Surrogate-model predictions

ML-predicted r²SCAN+rVV10 predicts that the orthorhombic SrSn(001)/emplectite BiCuS2(001) interface (remark: this method failed a lab check: work of separation) has a separation work of 1.05 J m⁻².